crystal	space group	method	interband part of Im ε(ω) at a photon energy of 5 eV
PtLa<sub>6</sub>P<sub>2</sub>S<sub>3</sub>	Amm2	ML-r2SCAN	7.10
SnAgCu<sub>4</sub>	F-43m	ML-r2SCAN	6.04
Mg<sub>2</sub>Yb	P6/mmm	ML-r2SCAN	2.34
ZnNi<sub>8</sub>Si<sub>2</sub>	Immm	ML-r2SCAN	6.86
Sn<sub>7</sub>Ru<sub>2</sub>Ir<sub>4</sub>	C2/m	ML-r2SCAN	11.9
ZnLaSrSi<sub>3</sub>	Fmmm	ML-r2SCAN	8.45
Ga<sub>3</sub>Pd<sub>4</sub>La<sub>2</sub>Si	P-4m2	ML-r2SCAN	7.25
ordered Mg<sub>0.5</sub>Zn<sub>0.5</sub>Al<sub>2</sub>	C2/m	ML-r2SCAN	1.37